Approximate values from a learned model for real and hypothetical materials

At the ML-r²SCAN level, Al2K8O7 (space group No. 205) shows a predicted band gap volume deformation potential of -4.13 eV.